R-3m Bi2Se3 (0001)/Ia-3 La2O3 (110) by ML-r2SCAN+rVV10 with HSE06 band edges → ΔEv (Bi2Se3 relative to La2O3) 0.06 eV
Pnnm RuSb2 (110)/I-42d CuGaSe2 (101) by ML-r2SCAN+rVV10 with HSE06 band edges → ΔEv (RuSb2 relative to CuGaSe2) 0.18 eV